Surrogate-model predictions

1. LaCuOSe (100) covered by TaB₂ (101̄1): surrogate r2SCAN+rVV10 (remark: this method failed a lab check: work of separation) work of separation 1.28 J m-2
2. Li (100) covered by ThN (100): surrogate r2SCAN+rVV10 work of separation 1.34 J m-2